At the ML-r2SCAN level, a-Fe–Cr–Ba (56 at.% Fe, 24 at.% Cr and 20 at.% Ba) (remark: a learned potential made the glass; the modulus is about 15% above a fully relaxed glass's) shows an E-modulus of 44.9 GPa. According to ML-r2SCAN, amorphous magnesium boron aluminum potassium oxide (B/(Mg+B+Al+K) = 0.13, Al/(Mg+B+Al+K) = 0.06, K/(Mg+B+Al+K) = 0.04) (remark: a learned potential made the glass) has a static dielectric constant of 8.9. At the ML model of a dielectric-dependent hybrid + SOC level, the junction between β-Al1.25In0.5Ga0.25O3 and β-Ga2O3 (substrate: β-AlGaO3(−201)) (remark: this method failed a lab check) shows a barrier height for electrons going from β-Al1.25In0.5Ga0.25O3 to β-Ga2O3 of -0.54 eV. According to ML-PBEsol, a (10-10)-oriented surface of Ca5Hg3Sb (space group P63/mcm) has a surface energy per unit area of 0.62 J/m^2. At the ML-r2SCAN level, crystalline Ag3Cu on a-Al2O3 (remark: a learned potential made the glass; this method failed a lab check) shows an eWF of 4.36 eV. At the ML-HSE06 on a learned potential's paths level, Gd vacancy hopping in Gd6Nb8O25Si2 (space group P-1) (ion charge: 3, path: the easiest) shows a migration energy of 2.69 eV. According to ML-r2SCAN+rVV10, Pnma SrHfO3(010) on C2/m NbSb2(001) (remark: this method failed a lab check) has a separation work of 1.83 J/m^2. According to ML-r2SCAN, HoMoO4Br (space group P21/c) has a high-frequency dielectric constant ε∞ of 3.88. According to ML-r2SCAN+rVV10, Ba2P3Pa (space group C2/m) has an electron band mass of 0.51 m0. According to ML-r2SCAN, the Te impurity in Al at T = 500 K has a free energy of grain boundary segregation of -1.09 eV. At the ML-HSE06 level, Cl6Fr2GdNa (space group Fm-3m) shows an estimated electronic band gap of 6.27 eV. According to ML-HSE06, Cr4F27Li3Mg3Pd3 (space group P21/c) has an estimated electronic band gap of 3.02 eV. According to an ML model of a dielectric-dependent hybrid + SOC, β-Al1.25In0.25Ga0.5O3/β-Al0.5Ga1.5O3 on β-Al0.75Ga1.25O3(−201) (remark: this method failed a lab check) has a barrier height for holes going from β-Al1.25In0.25Ga0.5O3 to β-Al0.5Ga1.5O3 of -0.02 eV. According to ML-r2SCAN+rVV10, a (111)-oriented surface of Na3NbPb2Se6 (space group C2/m) has an ionization potential of 4.49 eV. At the ML-r2SCAN level, Ba2BiO6Y (space group R-3) (remark: without LO-TO splitting) shows a maximum zone-center phonon frequency (no LO-TO splitting) of 697 cm⁻¹. According to ML-r2SCAN, amorphous tantalum barium lanthanum zirconium oxide (Ba/(Ta+Ba+La+Zr) = 0.22, La/(Ta+Ba+La+Zr) = 0.14, Zr/(Ta+Ba+La+Zr) = 0.1) (remark: a learned potential made the glass) has a static dielectric constant of 17.4. According to ML-r2SCAN+rVV10 with HSE06 band edges, Bi(0001) on TiO2-ended SrTiO3(001) (cubic perovskite structure) has a barrier height ΦBn of 0.77 eV. According to ML-r2SCAN+rVV10, amorphous lanthanum silicon boron oxide (Si/(La+Si+B) = 0.4, B/(La+Si+B) = 0.17) (remark: a learned potential made the glass) has a per-atom formation energy of -3.31 eV per atom. At the ML model of the study of adsorption in HSE06+D4 (starting from r2SCAN's structures) level, a (11-1)-oriented surface of Ge8N3O (space group C2/m) shows an O* adsorption energy ΔE_ads (hybrid DFT, HSE06+D4) of 0.55 eV. According to ML-r2SCAN, a (10-14)-oriented surface of CaLaSe2 (space group R-3m) has a NH3 adsorption energy using the regularized-restored SCAN (r²SCAN) functional of -0.75 eV. At the ML-r2SCAN+rVV10 with HSE06 band edges level, an Ir(001) coating on β-NaFeO2-type MgSiN2(100) shows a barrier height ΦBn of 3.47 eV. According to ML-r2SCAN, crystalline MoPtC2 on a-ZrO2 (remark: a learned potential made the glass) has an unrelaxed work of separation of 1.68 J/m^2. According to ML-r2SCAN, AlN(10-10) with a Cu2Sb overlayer has a specific interfacial energy of 2.03 J/m^2. According to ML-r2SCAN+rVV10, amorphous strontium aluminum oxide (Al/(Sr+Al) = 0.05) (remark: a learned potential made the glass) has an E-modulus of 52.0 GPa.